Values estimated by a neural network for materials that may not exist (not calculations)

Crystal; Symmetry; Case; Theory; Remark; Result
2L-ZrTaS4; -; -; ML-r2SCAN+rVV10; this method failed a lab check; ideal work of separation 0.320 J m-2
amorphous Zr43B29P28 oxide; -; -; ML-r²SCAN; a learned potential made the glass; static dielectric constant 9.9
La2Hf4Mn3; Cmce; (110) facet; ML-r²SCAN; -; γ_surf 1.26 J m-2
Ag2PSe4; Cmcm; -; ML-HSE; -; predicted band-gap energy 0.00 eV
Ca3Fe4P4; I-4; (123) surface; ML-r²SCAN; -; γ_surf 1.05 J m-2
MgZn2-type SmOs2; -; -; ML-r²SCAN; 4f levels left out; predicted band-gap energy 0.00 eV
indium phosphide–Cd0.5625Mg0.4375S heterointerface (substrate: AlAs0.9375Sb0.0625(001)); -; -; ML-HSE06 with spin–orbit coupling; this method failed a lab check; valence band lineup (first layer measured from the second layer) 1.46 eV
Cu2CoF6; P-1; -; ML-HSE; -; predicted band-gap energy 3.18 eV
amorphous Ga31Sb11Se20S38; -; -; ML-r2SCAN+D3; a learned potential made the glass; energy of formation per atom -0.54 eV/atom
Pd on H-terminated diamond(111); -; -; ML-r2SCAN with HSE06 band edges; this method failed a lab check; n-type barrier height 4.70 eV
Be9Zn2CdTe8S4; P21; -; ML-HSE; -; predicted band-gap energy 2.98 eV
Rb2TeS4; Pnna; -; ML-r²SCAN; -; electronic part of the relative permittivity at the r²SCAN level 4.57
Sr5Nb4O15; P-3m1; -; ML-r2SCANh; -; electronic contribution to the dielectric constant 4.34
AgZrF5; C2/c; -; ML-HSE; -; predicted band-gap energy 5.06 eV
melt-quenched amorphous Sn0.35Ga0.22Si0.23In0.2O1.79; -; -; ML-r2SCAN+rVV10; a learned potential made the glass; ΔE_form -2.07 eV/atom
Th3(BO3)4; I-43d; -; ML-HSE; -; electronic contribution to the dielectric constant 3.12
La(HCO2)3; R-3c; -; ML-r2SCAN+rVV10; -; elastic shear modulus 15.9 GPa
Ga3TiN4; Pm-3m; -; ML-r²SCAN; -; formation energy -0.48 eV/atom
a-Ti0.6Sc0.4O1.31N0.33 on 4H-SiC; -; -; ML-r2SCAN with hybrid band edges; "a learned potential made the glass; this method failed a lab check"; conduction band lineup (insulator measured from the semiconductor) -0.64 eV
Ba6RuSb2; P-3m1; -; ML-r2SCAN+rVV10; -; formation energy -0.61 eV/atom
SrAgAs; P4/nmm; -; ML-r²SCAN; -; me* 0.101 m_e
film of I4/mcm copper dialuminide (110) on F-43m aluminum arsenide (110); -; -; ML-r2SCAN+rVV10; this method failed a lab check; work of separation W_sep 1.17 J m-2
SrS2; I4/mcm; at 300 K; ML-r2SCAN+rVV10; -; lattice thermal conductivity without isotope scattering 5.0 W m⁻¹ K⁻¹
Cs2HgSnTe4; Fddd; -; ML-HSE; -; predicted band-gap energy 1.47 eV
zirconium(0001) coating on zirconium silicate (101); -; -; ML-r2SCAN+rVV10 with HSE06 band edges; -; n-type barrier height 1.87 eV
In0.625Ga0.375As0.9375P0.0625–In0.75Ga0.25P heterointerface (substrate: GaAs(001)); -; -; ML-HSE06 with spin–orbit coupling; this method failed a lab check; valence band lineup (first layer measured from the second layer) 0.57 eV
Nd2Pd2O7; P-43m; -; ML-r²SCAN; -; elastic shear modulus 79 GPa
Na10Zn4O9; P42/nmc; at 300 K; ML-r²SCAN; -; lattice thermal conductivity without isotope scattering 2.54 W m⁻¹ K⁻¹
MgBeSn2As4; I-4; Sb(Sn) center; ML-r2SCAN+rVV10 with HSE06 band edges; further charges may be stable; (+/0) level relative to the valence band maximum 1.10 eV
La3Pd2Ga9; Immm; -; ML-r²SCAN; without LO-TO splitting; maximum zone-center phonon frequency (no LO-TO splitting) 222 cm-1
copper(111) coating on β-gallia-structured gallium oxide (010); -; -; ML-r2SCAN+rVV10 with HSE06 band edges; -; n-type barrier height 1.35 eV
CaMgNH; Pmmn; -; ML-r²SCAN; -; formation energy -0.84 eV/atom